* Cs9Os4O21 in P1: ML-r2SCAN + spin-orbit coupling conduction spin splitting 1.9 meV
* C<sub>18</sub>H<sub>15</sub>F<sub>3</sub>O<sub>2</sub>S<sub>2</sub> in P-1: ML-r2SCAN + spin-orbit coupling conduction spin splitting 0.0 meV
* Ca<sub>9</sub>Mg<sub>2</sub>GeSe<sub>9</sub>S<sub>3</sub> in Pnnm: ML-r2SCAN + spin-orbit coupling conduction spin splitting 0.0 meV
* KHgSbBr<sub>6</sub> in P312: ML-r2SCAN + spin-orbit coupling conduction spin splitting 9.4 meV
* RaCrO<sub>4</sub> in I4<sub>1</sub>/a: ML-r2SCAN + spin-orbit coupling conduction spin splitting 0.0 meV
* Ag<sub>2</sub>MgO<sub>2</sub> in I-42d: ML-r2SCAN + spin-orbit coupling conduction spin splitting 0.0 meV
* Fr<sub>3</sub>I<sub>2</sub>ClF<sub>18</sub> in P2<sub>1</sub>2<sub>1</sub>2<sub>1</sub>: ML-r2SCAN + spin-orbit coupling conduction spin splitting 2.9 meV
* C<sub>7</sub>H<sub>10</sub>AsO<sub>5</sub>V in P-1: ML-r2SCAN + spin-orbit coupling conduction spin splitting 0.0 meV
* Cs<sub>2</sub>Ce<sub>2</sub>CO<sub>7</sub> in I4/mmm: ML-r2SCAN + spin-orbit coupling conduction spin splitting 0.0 meV
* Ba3SiTe5 in Pnma: ML-r2SCAN + spin-orbit coupling conduction spin splitting 0.0 meV
* LiAuC<sub>2</sub> in P-6m2: ML-r2SCAN + spin-orbit coupling conduction spin splitting 0.0 meV
* MgHfF<sub>6</sub> in Fm-3m: ML-r2SCAN + spin-orbit coupling conduction spin splitting 0.0 meV
* Ga<sub>3</sub>IO<sub>8</sub> in P2: ML-r2SCAN + spin-orbit coupling conduction spin splitting 0.0 meV
* LiGaSeS in P21/m: ML-r2SCAN + spin-orbit coupling conduction spin splitting 0.0 meV
* Ge(SeH)Br in P2<sub>1</sub>3: ML-r2SCAN + spin-orbit coupling conduction spin splitting 14.6 meV
* K<sub>3</sub>ScV<sub>2</sub>O<sub>8</sub> in P-3m1: ML-r2SCAN + spin-orbit coupling conduction spin splitting 0.0 meV